Machine-learning estimates, not calculations

hcp Co, As_Co–V_Co complex; ML-r2SCAN; diffusion barrier: 0.8 eV
LaAlO3 (space group R-3c), migration of interstitial Sn, rhombohedral, charge 0; ML-r2SCAN; kinetic barrier to long-range diffusion: 1.06 eV
InP, +3 state of Mn in interstitial configuration, zinc-blende; ML-estimated r2SCAN; migration barrier: 1.08 eV
SiC (space group F-43m), vacancy-mediated Cl diffusion, 3C, on Si's site, paired with a vacancy of Si, charge -1; estimated r2SCAN; migration barrier: 4.64 eV
rhombohedral LiTaO3, B_i, q = -1; ML-predicted r2SCAN; migration barrier: 1.34 eV
HfZrO4, Bi interstitial carrying total charge +1, ordered ferroelectric; surrogate r2SCAN; activation energy for migration: 1.27 eV
YF3 (space group Pnma), interstitial Zr diffusion, orthorhombic, charge +2; ML-HSE06; migration barrier: 1.7 eV
C (space group Fd-3m), +1 state of Se(C) diffusing via V(C), diamond-cubic; ML-r2SCAN; hopping barrier for long-range diffusion: 9.01 eV
SnO (space group P4/nmm), interstitial Mn diffusion, tetragonal, charge +3; surrogate r2SCAN; kinetic barrier to long-range diffusion: 0.7 eV
YOF, interstitial Cd atoms [0], rhombohedral; estimated r2SCAN; diffusion barrier: 1.09 eV
ZrO2, Ge in interstitial configuration in charge state +2, monoclinic; ML-r2SCAN; activation energy for migration: 2.87 eV
In2O3 (space group Ia-3), diffusing Mo interstitials carrying total charge +4, bixbyite; surrogate r2SCAN; migration energy: 1.53 eV
HfSiO4 (space group I41/amd), +2 state of O-site Te with an adjacent O vacancy, zircon-type; ML-predicted r2SCAN; migration enthalpy: 3.54 eV
Si2N2O (space group Cmc21), Sn interstitial, q = +2, orthorhombic; ML-estimated r2SCAN; energy barrier for diffusion (excluding formation): 0.87 eV
TiO2, Ni on interstitial sites [0], anatase; estimated HSE06; migration barrier: 0.74 eV
wurtzite BeO, Ge_Be with a neighbouring V_Be, q = 0; surrogate HSE06; migration energy: 2.4 eV